Estimates for ideal, clean interfaces

film of Pd(100) on Bi<sub>2</sub>TeO<sub>6</sub>(010); ML-predicted r2SCAN+rVV10 (remark: this method failed a lab check: work of separation); work of separation 1.5 J/m²